# Properties predicted by machine learning for possibly hypothetical materials (not first-principles results)

At the ML-r2SCAN+rVV10 with HSE06 band edges level, the 1L-α-In<sub>2</sub>Se<sub>3</sub> (octahedral In down)/PdBi<sub>2</sub> interface (remark: this method failed a lab check) shows an electron barrier of -0.5 eV.
At the ML-r2SCAN+rVV10 with HSE06 band edges level, the 1L-ZrS<sub>3</sub>/Ag (110) interface (remark: this method failed a lab check) shows an electron barrier of 0.1 eV.
According to ML-r2SCAN+rVV10 with HSE06 band edges, the 1L-PbI<sub>2</sub>/Rh (100) interface (remark: this method failed a lab check) has an electron barrier of 1.2 eV.
At the ML-r2SCAN+rVV10 with HSE06 band edges level, the 1L-Bi<sub>2</sub>Se<sub>3</sub>/Pd (100) interface (remark: this method failed a lab check) shows an electron barrier of -0.5 eV.
At the ML-r2SCAN+rVV10 with HSE06 band edges level, the 1L-GeSe/NiAl (110) interface (remark: this method failed a lab check) shows an electron barrier of 1.0 eV.
At the ML-r2SCAN+rVV10 with HSE06 band edges level, the 1L-α-In<sub>2</sub>Se<sub>3</sub> (octahedral In down)/W (111) interface (remark: this method failed a lab check) shows an electron barrier of -0.1 eV.
At the ML-r2SCAN+rVV10 with HSE06 band edges level, monolayer SnO on Ti(10-11) (remark: this method failed a lab check) shows an electron barrier of 1.7 eV.
At the ML-r2SCAN+rVV10 with HSE06 band edges level, the 1L-TiS<sub>3</sub>/Mo (110) interface (remark: this method failed a lab check) shows an electron barrier of -0.1 eV.
At the ML-r2SCAN+rVV10 with HSE06 band edges level, the 1L-WSSe (Se side down)/Y (0001) interface (remark: this method failed a lab check) shows an electron barrier of 0.6 eV.
According to ML-r2SCAN+rVV10 with HSE06 band edges, monolayer GaS on Bi(0001) (remark: this method failed a lab check) has an electron barrier of 0.5 eV.
At the ML-r2SCAN+rVV10 with HSE06 band edges level, the 1L-PtS<sub>2</sub>/Ti (10-11) interface (remark: this method failed a lab check) shows an electron barrier of 2.0 eV.
At the ML-r2SCAN+rVV10 with HSE06 band edges level, monolayer HfS2 on Sn(100) (remark: this method failed a lab check) shows an electron barrier of 0.3 eV.
According to ML-r2SCAN+rVV10 with HSE06 band edges, the 1L-PdSe<sub>2</sub>/PdBi<sub>2</sub> interface (remark: this method failed a lab check) has an electron barrier of 0.6 eV.
According to ML-r2SCAN+rVV10 with HSE06 band edges, the 1L-GeS/Ag (100) interface (remark: this method failed a lab check) has an electron barrier of 0.8 eV.
At the ML-r2SCAN+rVV10 with HSE06 band edges level, the 1L-SnO/Cu (100) interface (remark: this method failed a lab check) shows an electron barrier of 1.6 eV.
At the ML-r2SCAN+rVV10 with HSE06 band edges level, the 1L-BiOI/W (111) interface (remark: this method failed a lab check) shows an electron barrier of -0.7 eV.
According to ML-r2SCAN+rVV10 with HSE06 band edges, monolayer Bi2Se3 on Pb(110) (remark: this method failed a lab check) has an electron barrier of -0.8 eV.
According to ML-r2SCAN+rVV10 with HSE06 band edges, the 1L-ZrSe<sub>2</sub>/Sb (01-12) interface (remark: this method failed a lab check) has an electron barrier of 0.2 eV.
At the ML-r2SCAN+rVV10 with HSE06 band edges level, the 1L-GaSe/VS<sub>2</sub> interface (remark: this method failed a lab check) shows an electron barrier of 2.1 eV.
At the ML-r2SCAN+rVV10 with HSE06 band edges level, the 1L-MoSSe (S side down)/Ni (111) interface (remark: this method failed a lab check) shows an electron barrier of 0.7 eV.
At the ML-r2SCAN+rVV10 with HSE06 band edges level, the 1L-SnSe/Sn (100) interface (remark: this method failed a lab check) shows an electron barrier of 0.7 eV.
According to ML-r2SCAN+rVV10 with HSE06 band edges, monolayer Bi2Te3 on NiAl(110) (remark: this method failed a lab check) has an electron barrier of -0.7 eV.
At the ML-r2SCAN+rVV10 with HSE06 band edges level, the 1L-MoSe<sub>2</sub>/NiSi<sub>2</sub> (111) interface (remark: this method failed a lab check) shows an electron barrier of 0.7 eV.
According to ML-r2SCAN+rVV10 with HSE06 band edges, monolayer GeSe on Ni(111) (remark: this method failed a lab check) has an electron barrier of 0.9 eV.